Estimates from a network trained on simulations for known or invented materials.

Crystal & Functional & Remark & Conduction band offset ΔE_c (positive if lower in the first layer) [eV] \\
\hline
Si/Si0.34375Ge0.5625Sn0.09375 heterostructure, (001) orientation, at the in-plane lattice constant of Si & ML-HSE06 + spin-orbit coupling & this method failed a lab check & 0.17 \\
In0.3125Ga0.6875As0.75P0.25/In0.375Al0.1875Ga0.4375As0.5P0.5 heterostructure, (001) orientation, at the in-plane lattice constant of Si0.3125Ge0.6875 & ML-HSE06 + spin-orbit coupling & this method failed a lab check & 0.28 \\
Zn0.5625Cd0.4375S0.75Te0.25/In0.3125Al0.6875As0.3125Sb0.6875 heterostructure, (110) orientation, at the in-plane lattice constant of ZnSe & ML-HSE06 + spin-orbit coupling & this method failed a lab check & 0.16 \\
CdxMg1−xS (x = 0.25)/InAs1−xPx (x = 0.5625) heterostructure, (001) orientation, at the in-plane lattice constant of GaAs & ML-HSE06 + spin-orbit coupling & this method failed a lab check & -0.62 \\
In0.4375Al0.5625As0.75P0.25/In0.0625Al0.9375As0.875P0.125 heterostructure, (001) orientation, at the in-plane lattice constant of GaAs & ML-HSE06 + spin-orbit coupling & this method failed a lab check & -0.13 \\
AlAs1−xPx (x = 0.3125)/InxAl1−xAs (x = 0.6875) heterostructure, (001) orientation, at the in-plane lattice constant of In0.125Ga0.875As & ML-HSE06 + spin-orbit coupling & this method failed a lab check & -0.13 \\
CdS0.3125Se0.625Te0.0625/InAs heterostructure, (110) orientation, at the in-plane lattice constant of InAs & ML-HSE06 + spin-orbit coupling & this method failed a lab check & -0.31 \\
GaAs1−xSbx (x = 0.5)/AlxGa1−xSb (x = 0.9375) heterostructure, (001) orientation, at the in-plane lattice constant of InP & ML-HSE06 + spin-orbit coupling & this method failed a lab check & 0.34 \\
In0.6875Al0.3125As0.75P0.25/In0.875Al0.125As0.1875P0.8125 heterostructure, (001) orientation, at the in-plane lattice constant of InP & ML-HSE06 + spin-orbit coupling & this method failed a lab check & 0.00 \\
GaP1−xSbx (x = 0.6875)/AlxGa1−xAs (x = 0.6875) heterostructure, (001) orientation, at the in-plane lattice constant of In0.0625Al0.9375Sb & ML-HSE06 + spin-orbit coupling & this method failed a lab check & 0.11 \\
GaSb/In0.75Al0.25P on In0.625Al0.375As(001) & ML-HSE06 + spin-orbit coupling & this method failed a lab check & -0.25 \\
Si0.90625Sn0.09375/Al on Si0.75Ge0.25(001) & ML-HSE06 + spin-orbit coupling & this method failed a lab check & 0.16 \\